Machine-learning estimates, not calculations

Formula  Symmetry  Case  Method  Remark  Result
hafnon, HfSiO4  -  Mo-on-Hf substitution paired with a single Ga atom replacing Si at nearest-neighbour distance  surrogate HSE06  -  fixed-charge binding energy for Ga_Si(-1) + Mo_Hf(+1) → Ga_Si–Mo_Hf(0) 0.6 eV
polar orthorhombic HfO2  -  Mg_Hf-Co_i complex  estimated HSE06  -  binding energy when E_F lies at the conduction band's bottom -0.17 eV
alpha-Al2O3  R-3c  Cu atom occupying an Al site next to a Fe atom at an interstitial site  surrogate HSE06  shallow levels aren't counted  +3/+2 ionization level above the VBM 0.24 eV
monoclinic ZrO2  P21/c  complex of one Mg atom in place of a host Zr atom and one Ba atom in place of a host Zr atom at nearest-neighbour separation  ML-HSE06  -  fixed-charge binding energy for Ba_Zr(0) + Mg_Zr(0) → Ba_Zr–Mg_Zr(0) 1.62 eV
α-SnO  -  complex of P in place of one Sn atom and Ti at a Sn site  ML-predicted HSE06  -  neutral-state association energy 0.1 eV
orthorhombic Si2N2O  -  Li interstitial immediately neighbouring the K_i defect  estimated HSE06  shallow levels aren't counted  +2/0 transition level relative to the CBM (downward) 2.65 eV
LaAlO3  -  interstitial Pd with charge 0, rhombohedral  estimated r2SCAN  -  migration enthalpy 1.15 eV
zincite (ZnO)  -  phosphorus on the zinc site next to an oxygen atom at an interstitial site  surrogate HSE06  -  binding energy (positive if they attract) (P_Zn(+1) + O_i(0) → P_Zn–O_i(+1)) 0.91 eV
4H-SiC  P63mc  Ca on C's site next to Cl on C's site  surrogate HSE06  -  pair binding energy at total charge +2 1.88 eV
cuprite Cu2O  -  Ca_Cu-Si_Cu pair  ML-HSE06  -  binding energy (positive if they attract) (between neutral defects) 1.24 eV
ZnS  F-43m  N migration by the vacancy mechanism, zinc-blende, on S's site, paired with a vacancy of S, charge -1  ML-r2SCAN  -  energy barrier for diffusion (excluding formation) 2.61 eV
rutile TiO2  -  I_O with a neighbouring V_O, q = +1  ML-estimated r2SCAN  -  kinetic barrier to long-range diffusion 2.66 eV